Surrogate-model predictions

monoclinic HfO2 in P21/c, I on O's site next to Mn on Hf's site
functional: estimated HSE06 hybrid DFT
remark: shallow levels aren't counted
charge-state transition level (2+/+) referenced to the VBM: 1.35 eV

monoclinic gallium(III) oxide, F-on-O substitution paired with a Fe interstitial defect
functional: ML-HSE06 hybrid DFT
remark: shallow levels aren't counted
charge-state transition level (3+/2+) referenced to the VBM: 1.68 eV

4H-SiC in P63mc, P on Si's site next to interstitial Ni
functional: estimated HSE06 hybrid DFT
remark: shallow levels aren't counted
charge-state transition level (2+/+) referenced to the VBM: 0.45 eV